Estimated by a model fitted to DFT

Crystal; Case; Functional; Remark; Result
alpha-SnO; Mn atom occupying a Sn lattice site complexed with a Ge atom occupying a Sn lattice site; estimated HSE06; -; pair binding energy (positive means attraction) for EF at midgap 0.01 eV
monoclinic HfO₂; Na interstitial complexed with a vacant Hf site; estimated HSE06; shallow levels aren't counted; (1+/2+) level relative to the valence band maximum 0.31 eV